A machine-learned model estimated all of the following values to approximate the stated functional; they are not calculations or measurements. Some random noise has been added.

Estimated relaxed separation work for RhSi(001) (FeSi structure) coated with Au(111), with an amount of O equivalent to 0.87 ML at the boundary (remark: not checked against measurements) (ML-predicted r2SCAN): 0.2 J/m².
Q: What is the ML-predicted r2SCAN segregation energy (negative when the best interface site is more stable than a site inside the semiconductor) for the Al (fcc)/Si(110) interface with the N_Si substitutional defect (remark: an idealized interface)? A: about -2.91 eV.
For a system consisting of the Ba(110)-on-rock salt-type TiC(110) interface carrying 1.9e14 N atoms per square centimetre (remark: this method has passed no lab check, and failed one on pairs that react), the ML-predicted r2SCAN+rVV10 interfacial work of separation is 1.9 J/m².
Q: What is the ML-predicted HSE06 complex binding energy (sum of the two neutral formation energies minus that of the neutral pair) for La substituting for In directly beside As occupying one P site in zinc-blende InP? A: about 0.15 eV.
